Estimates for ideal, clean interfaces

crystal, functional, remark, result
hexagonal NbN (10-10)/rhombohedral CuAlO2 (01-12) stack, estimated r2SCAN+rVV10, this method failed a lab check: work of separation, interface separation energy 1.96 J/m²
ZrSi (010)/Nb (110) stack, estimated r2SCAN+rVV10, -, interface separation energy 4.42 J/m²
Mo5Si3 (100)/WSi2 (001) stack, estimated r2SCAN+rVV10, -, interface separation energy 4.22 J/m²
Mo3Si (110)/MoB (001) stack, estimated r2SCAN+rVV10, -, interface separation energy 4.9 J/m²
ScAl3 (110)/MgMoN2 (10-12) stack, estimated r2SCAN+rVV10, this method failed a lab check: work of separation, interface separation energy 3.19 J/m²
P6322 Ni3N(0001) on Fm-3m Ag(111), estimated r2SCAN+rVV10, -, interface separation energy 3 J/m²
BP (111)B/AlInN2 (010) [wurtzite (10-10)] stack, estimated r2SCAN+rVV10, -, interface separation energy 2.91 J/m²
Fm-3m Fe3Si(110) on R-3 ZnSnF6(01-12), estimated r2SCAN+rVV10, this method failed a lab check: work of separation, interface separation energy 0.61 J/m²
Im-3m Fe(110) on Fd-3m YPt2(111), estimated r2SCAN+rVV10, -, interface separation energy 3.65 J/m²
Re (0001)–TaN-ended TaN (0001) (ε-TaN type) interface, estimated r2SCAN+rVV10, "this method has passed no lab check, and failed one on pairs that react", work of interfacial separation per unit area 3.42 J/m²
Cmmm Nb5B6(010) on P6/mmm TaB2(10-11), estimated r2SCAN+rVV10, -, interface separation energy 4 J/m²
Pt3Ge (112)/Si3Ge (112) [diamond structure (110)] stack, estimated r2SCAN+rVV10, this method failed a lab check: work of separation, interface separation energy 3.41 J/m²